Estimated by a model fitted to DFT

compound  symmetry  case  theory  result
CuAu-I ordered InGaAs2  P-4m2  Be on In's site next to Mn on Ga's site, an ordered alloy  ML-estimated HSE  E_bind ((Be_{In}–Mn_{Ga})[−] formed from Be_{In}[−] + Mn_{Ga}[0], energy cost of separating the pair) 0.02 eV
α-quartz GeO2  P3_121, #152  (Ni_{i} + Mg_{Ge}) complex  surrogate HSE  E_bind ((Mg_{Ge}–Ni_{i})[2−] formed from Mg_{Ge}[2−] + Ni_{i}[0], energy cost of separating the pair) 0.6 eV